Compound; Space group; Method; Largest magnetic moment from the spin density integrated over an atomic sphere [μ_B]
Hf6MnAl2; P63mc; ML-r2SCAN meta-GGA; 2.6